{"compound": "Sr4Li3Bi4Au", "space_group": "P-3m1", "system": "(10-13) surface", "method": "an ML model of the study of adsorption in HSE06 (starting from r2SCAN's structures)", "adsorption energy of H by HSE06 [eV]": 0.03}
{"compound": "Sn15ReSe16S8", "space_group": "P1", "method": "ML-r2SCAN+rVV10", "bulk modulus [GPa]": 20.2}
{"compound": "Bi3Zn/amorphous HfO2", "method": "ML-r2SCAN", "remark": "a learned potential made the glass", "unrelaxed work of separation [J/m²]": 0.34}
{"compound": "La3Cu3Sb3Te5", "space_group": "Cm", "method": "ML-r2SCAN", "plasma frequency [eV]": 3.12}
{"compound": "BeAu on top of diamond(110)", "method": "ML-r2SCAN with HSE06 band edges", "remark": "this method failed a lab check", "electron barrier [eV]": 4.38}
{"compound": "amorphous Al79Te21 oxide", "method": "ML-r2SCAN+rVV10", "remark": "a learned potential made the glass", "formation energy [eV/atom]": -2.71}
{"compound": "Mg2BeO3", "space_group": "Pm", "method": "ML-r2SCAN", "shear modulus [GPa]": 70}
{"compound": "LiTlCl4", "space_group": "I41/a", "system": "(101) surface", "method": "ML-r2SCAN+rVV10", "surface energy [J/m²]": 0.21}